Machine-learning estimates, not calculations

monoclinic Ga2O3(100)/trigonal SrMg2As2(10-11); ML-predicted r²SCAN+rVV10; work of separation per unit area 0.6 J/m^2
cubic CdS(110)/tetragonal MgH2(110); ML-predicted r²SCAN+rVV10; work of separation per unit area 0.5 J/m^2
cubic NbO(100)/tetragonal BaNb4O6(001); ML-predicted r²SCAN+rVV10; work of separation per unit area 3.9 J/m^2
Pnnm CuSe2(010) on Pnma Sr3SiO(100); ML-predicted r²SCAN+rVV10 (remark: this method failed a lab check: work of separation); work of separation per unit area 2.2 J/m^2